{"compound": "Ta3Se4 in bilayer form", "method": "ML-r2SCAN+rVV10", "remark": "this method failed a lab check", "work of adhesion (Wad) [J/m^2]": 0.391}
{"compound": "HgTiTe3 in bilayer form", "method": "ML-r2SCAN+rVV10", "remark": "this method failed a lab check", "work of adhesion (Wad) [J/m^2]": 0.334}
{"compound": "Cd2ClSe2 in bilayer form", "method": "ML-r2SCAN+rVV10", "remark": "this method failed a lab check", "work of adhesion (Wad) [J/m^2]": 0.300}
{"compound": "bilayer CdPb2O2Cl2", "method": "ML-r2SCAN+rVV10", "remark": "this method failed a lab check", "work of adhesion (Wad) [J/m^2]": 0.358}
{"compound": "ZrI2 in bilayer form", "method": "ML-r2SCAN+rVV10", "remark": "this method failed a lab check", "work of adhesion (Wad) [J/m^2]": 0.250}
{"compound": "HfNBr in bilayer form", "method": "ML-r2SCAN+rVV10", "remark": "this method failed a lab check", "work of adhesion (Wad) [J/m^2]": 0.254}
{"compound": "AlGeS3 in bilayer form", "method": "ML-r2SCAN+rVV10", "remark": "this method failed a lab check", "work of adhesion (Wad) [J/m^2]": 0.250}
{"compound": "bilayer Pb5Se2I6", "method": "ML-r2SCAN+rVV10", "remark": "this method failed a lab check", "work of adhesion (Wad) [J/m^2]": 0.219}
{"compound": "TiTeSe in bilayer form", "method": "ML-r2SCAN+rVV10", "remark": "this method failed a lab check", "work of adhesion (Wad) [J/m^2]": 0.331}
{"compound": "Sr2CuO2Br2 in bilayer form", "method": "ML-r2SCAN+rVV10", "remark": "this method failed a lab check", "work of adhesion (Wad) [J/m^2]": 0.297}
{"compound": "FeO(OH) in bilayer form", "method": "ML-r2SCAN+rVV10", "remark": "this method failed a lab check", "work of adhesion (Wad) [J/m^2]": 0.912}
{"compound": "bilayer NbRhO4", "method": "ML-r2SCAN+rVV10", "remark": "this method failed a lab check", "work of adhesion (Wad) [J/m^2]": 0.450}